Estimates, from a fitted model

The room-temperature ML-estimated hardness of GdAl<sub>3</sub>IrO<sub>8</sub> is 8.9 GPa.

The standard ML-estimated hardness of Nb2.9Er0.1Ga is 5.9 GPa.

The ML-estimated Knoop hardness of Gd<sub>5</sub>O<sub>9.9</sub>S<sub>0.1</sub>Se<sub>2</sub>Br<sub>3</sub> is usually quoted as 4.0 GPa.